At the ML-r2SCAN meta-GGA level, monoclinic Nb6O13 [C2/m] shows a C33 of 274 GPa.
At the ML-r2SCAN meta-GGA level, monoclinic Ni2La3Si4 [C2/m] shows a C33 of 163 GPa.
At the ML-r2SCAN and HSE06 level, monoclinic Cu2VO7As [Cm] shows a C33 of 144 GPa.
At the ML-r2SCAN meta-GGA level, monoclinic Rh2Ag3La4 [P2/m] shows a C33 of 80 GPa.